Machine-learning estimates, not calculations

At the ML-predicted r2SCAN+rVV10 level, the R-3m PtCoO2(0001)/Fm-3m GeTe(111) interface (remark: this method failed a lab check: work of separation) shows an interfacial work of separation of 3.53 J/m².

At the ML-predicted r2SCAN+rVV10 level, the Pm-3m YbHg(100)/P63mc MgTe(11-20) interface (remark: this method failed a lab check: work of separation) shows an interfacial work of separation of 1.02 J/m².

According to ML-predicted r2SCAN+rVV10, the I4/mmm WSi2(110)/Fm-3m CeO2(111) interface (remark: this method failed a lab check: work of separation) has an interfacial work of separation of 1.73 J/m².

At the ML-predicted r2SCAN+rVV10 level, the Fm-3m BaSe(100)/Pm-3m CsPbF3(110) interface shows an interfacial work of separation of 0.41 J/m².

According to ML-predicted r2SCAN+rVV10, Fm-3m BaSe(100) on Fd-3m Si(111) has an interfacial work of separation of 0.95 J/m².

According to ML-predicted r2SCAN+rVV10, the R-3m RbErO2(10-14)/F-43m CuI(110) interface has an interfacial work of separation of 0.45 J/m².

At the ML-predicted r2SCAN+rVV10 level, the I4/mmm Pt2Si(101)/Pnnm Zr2Se(100) interface shows an interfacial work of separation of 2.09 J/m².

According to ML-predicted r2SCAN+rVV10, the Ibam Ti6Ge5(010)/Pca21 ZrO2(100) interface (remark: this method failed a lab check: work of separation) has an interfacial work of separation of 1.81 J/m².

At the ML-predicted r2SCAN+rVV10 level, the P63/mmc Co(10-10)/R-3m RbErS2(10-14) interface (remark: this method failed a lab check: work of separation) shows an interfacial work of separation of 1.37 J/m².

According to ML-predicted r2SCAN+rVV10, the P-6m2 LiPd(10-11)/P42/mnm MoO2(001) interface has an interfacial work of separation of 2.28 J/m².

At the ML-predicted r2SCAN+rVV10 level, Sr(111) on LaAlO3(10−14) (rhombohedral perovskite structure) (remark: this method failed a lab check: a work of adhesion's change between two substrates) shows an interfacial work of separation of 1 J/m².

According to ML-predicted r2SCAN+rVV10, the Pm-3m HoHg(111)/P4/mmm NbRu(101) interface has an interfacial work of separation of 3.14 J/m².

According to ML-predicted r2SCAN+rVV10, the P63/mmc V2AlC(0001)/Im-3m Fe(100) interface has an interfacial work of separation of 5.15 J/m².

At the ML-predicted r2SCAN+rVV10 level, the C2/m TaSb2(20-1)/Pbcn V2C(110) interface shows an interfacial work of separation of 3.31 J/m².

At the ML-predicted r2SCAN+rVV10 level, the P6/mmm CoSn(0001)/P-421m BaTe3(100) interface (remark: this method failed a lab check: work of separation) shows an interfacial work of separation of 1.71 J/m².

At the ML-predicted r2SCAN+rVV10 level, P63/mmc MnAs(10-10) on Cmc21 Si2N2O(100) (remark: this method failed a lab check: work of separation) shows an interfacial work of separation of 1.93 J/m².